Ga0.25In0.75As–Al0.3125In0.6875P heterointerface, strained to GaAs0.0625Sb0.9375 (001) by ML-HSE06+SOC -> predicted band gap of In0.75Ga0.25As 0.284 eV
Al0.75Ga0.25As0.5625P0.4375–Ga0.5In0.5P heterointerface, strained to InAs0.1875P0.8125 (001) by ML-HSE06+SOC -> predicted band gap of Al0.75Ga0.25As0.5625P0.4375 1.30 eV
In0.0625Al0.9375P/Al0.1875Ga0.8125As0.1875P0.375Sb0.4375 on AlAs0.6875P0.3125(001) by ML-HSE06+SOC -> predicted band gap of In0.0625Al0.9375P 2.01 eV
Ga0.5In0.5As–AlAs heterointerface, strained to GaP0.25Sb0.75 (001) by ML-HSE06+SOC -> predicted band gap of In0.5Ga0.5As 0.529 eV
Ge–Ge0.875Si0.125 heterointerface, strained to GaAs (110) by ML-HSE06+SOC -> predicted band gap of Ge 0.70 eV
Cd0.5625Hg0.4375S–Ga0.5In0.5As heterointerface, strained to AlSb (001) by ML-HSE06+SOC -> predicted band gap of Hg0.4375Cd0.5625S 0.82 eV
GaSb0.6875As0.3125–AlSb0.5As0.5 heterointerface, strained to InAs0.375P0.625 (001) by ML-HSE06+SOC -> predicted band gap of GaAs0.3125Sb0.6875 0.58 eV
Cd0.6875Zn0.3125Se–InP0.4375As0.5625 heterointerface, strained to InP (001) by ML-HSE06+SOC -> predicted band gap of Zn0.3125Cd0.6875Se 1.54 eV
In0.875Al0.125As/CdTe on InAs0.3125P0.6875(110) by ML-HSE06+SOC -> predicted band gap of In0.875Al0.125As 0.61 eV
Ge0.90625Si0.09375–Ge0.5Si0.5 heterointerface, strained to In0.3125Ga0.6875As (001) by ML-HSE06+SOC -> predicted band gap of Si0.09375Ge0.90625 0.57 eV
Zn0.0625Mg0.9375S0.75Se0.25–Ga0.0625In0.9375P heterointerface, strained to InAs (001) by ML-HSE06+SOC -> predicted band gap of Zn0.0625Mg0.9375S0.75Se0.25 3.03 eV
Ga0.0625Al0.9375Sb–AlSb heterointerface, strained to InAs (110) by ML-HSE06+SOC -> predicted band gap of Al0.9375Ga0.0625Sb 1.34 eV